Machine-learning estimates, not calculations

monoclinic HfO2, nearest-neighbor pair of an extra, interstitial Cr atom and substitutional F on the O sublattice by estimated HSE06 -> charge-conserving binding energy for F_O(+1) + Cr_i(-1) → F_O–Cr_i(0) 0.53 eV
α-Al2O3 [R-3c], Hf atom occupying an Al site paired with Y on the Al site by ML-HSE06 -> Fermi-level-dependent binding energy at the valence band's top -0.1 eV